| crystal | symmetry | case | functional | work function [eV] |
|---|---|---|---|---|
| (011) orthorhombic V<sub>5</sub>Si<sub>4</sub> surface | Pnma, orthorhombic | - | ML-DFT-r2SCAN | 4.5 |
| (110) cubic ZnIrMg<sub>2</sub> surface | Fm-3m, cubic | - | ML-DFT-r2SCAN | 4.1 |
| Zr2MgZn | P21/m | (20-1) surface | ML-DFT-r2SCAN | 3.8 |
| (114) orthorhombic MoV<sub>2</sub>Nb surface | Immm, orthorhombic | - | ML-r2SCAN+rVV10 | 4.0 |